Machine-learning estimates, not calculations

At the ML-r²SCAN+rVV10 level, Ce(111) on NiSi2(111) (fluorite structure) (remark: this method has passed no lab check, and failed one on pairs that react) shows a work of separation of 3.11 J/m². At the ML-r²SCAN+rVV10 level, the AlF<sub>3</sub>(10-11)/Cr<sub>2</sub>O<sub>3</sub>(0001) interface shows a work of separation of 1.21 J/m². According to ML-r²SCAN+rVV10, P212121 Ag2GeO3(011) on Pm-3m RbCaF3(110) has a work of separation of 0.87 J/m². At the ML-r²SCAN+rVV10 level, the Zr<sub>5</sub>Si<sub>3</sub>(10-11)/CuAu(110) interface shows a work of separation of 3.33 J/m².